Calculated results with some random noise added

| crystal | system | method | remark | result |
|---|---|---|---|---|
| Ga2O3 | Ti(i) with charge +4, β-phase | approximate r2SCAN | - | diffusion barrier (along [0 0 1]) 0.86 eV |
| wurtzite GaN | In_i(+1) | approximate HSE06 | In r2SCAN a form with the displaced host atom further from the guest, or the host further rearranged, lies up to 0.2 eV below the lowest compact form | migration energy (within the (0 0 1) plane) 1.34 eV |
| ZrO2 | Ti in interstitial configuration carrying total charge +2, monoclinic | approximate r2SCAN | If the spin changes on the way, to 2 unpaired electrons, the barrier in HSE06 could be as low as 2.35 eV | diffusion barrier (along [1 0 1]) 2.73 eV |